1. glassy Fe0.56Sc0.2B0.24: ML-r2SCAN (remark: a learned potential made the glass) material density 5.75 g cm⁻³
2. amorphous Bi59Hf34Al4Si3 oxynitride with 34% N: ML-r2SCAN+rVV10 (remark: a learned potential made the glass) material density 8.61 g cm⁻³
3. Si0.4Al0.3Ba0.3O1.55 glass: ML-r2SCAN+rVV10 (remark: a learned potential made the glass) material density 3.61 g cm⁻³
4. amorphous B67Al33: ML-r2SCAN (remark: a learned potential made the glass) material density 3.81 g cm⁻³
5. Ta0.53B0.24Ge0.23O2.15 glass: ML-r2SCAN+rVV10 (remark: a learned potential made the glass) material density 5.66 g cm⁻³
6. In0.67Si0.22Sn0.11O1.67 glass: ML-r2SCAN+rVV10 (remark: a learned potential made the glass) material density 5.89 g cm⁻³
7. amorphous Fe71Mo13B7Ta9: ML-r2SCAN (remark: a learned potential made the glass) material density 9.18 g cm⁻³
8. Hf0.84W0.1Sn0.06O2.1 glass: ML-r2SCAN+rVV10 (remark: a learned potential made the glass) material density 8.83 g cm⁻³
9. scandium phosphorus oxynitride glass (P/(Sc+P) = 0.15, N/(N+O) = 0.18): ML-r2SCAN+rVV10 (remark: a learned potential made the glass) material density 3.67 g cm⁻³
10. glassy Co0.53Zr0.09Sc0.03B0.35: ML-r2SCAN (remark: a learned potential made the glass) material density 7.37 g cm⁻³
11. B0.39Al0.25La0.23Ta0.13O1.63 glass: ML-r2SCAN+rVV10 (remark: a learned potential made the glass) material density 4.61 g cm⁻³
12. Si0.46B0.33Pb0.21O1.62 glass: ML-r2SCAN+rVV10 (remark: a learned potential made the glass) material density 3.73 g cm⁻³
13. As0.21Sb0.15Te0.3Se0.34 glass: ML-r2SCAN+rVV10 (remark: a learned potential made the glass) material density 5.19 g cm⁻³
14. amorphous Ta59Lu21Al20 oxide: ML-r2SCAN+rVV10 (remark: a learned potential made the glass) material density 7.40 g cm⁻³
15. La0.64In0.04Se0.32 glass: ML-r2SCAN+rVV10 (remark: a learned potential made the glass) material density 6.09 g cm⁻³
16. La0.73Zr0.27O1.64 glass: ML-r2SCAN+rVV10 (remark: a learned potential made the glass) material density 6.04 g cm⁻³
17. Hf0.91Nb0.09O2.04 glass: ML-r2SCAN+rVV10 (remark: a learned potential made the glass) material density 9.06 g cm⁻³
18. amorphous Co67Si25B8: ML-r2SCAN (remark: a learned potential made the glass) material density 7.51 g cm⁻³
19. glassy Co0.58Ni0.31Hf0.11: ML-r2SCAN (remark: a learned potential made the glass) material density 10.10 g cm⁻³
20. Si0.97Sr0.03O1.97 glass: ML-r2SCAN+rVV10 (remark: a learned potential made the glass) material density 2.30 g cm⁻³
21. Ge0.15Te0.27Se0.58 glass: ML-r2SCAN+rVV10 (remark: a learned potential made the glass) material density 4.67 g cm⁻³
22. Sr0.57Y0.33Ge0.1O1.27 glass: ML-r2SCAN+rVV10 (remark: a learned potential made the glass) material density 4.67 g cm⁻³
23. amorphous Hf87Ba13 oxide: ML-r2SCAN+rVV10 (remark: a learned potential made the glass) material density 8.75 g cm⁻³
24. amorphous Mo50Hf50 oxide: ML-r2SCAN+rVV10 (remark: a learned potential made the glass) material density 6.62 g cm⁻³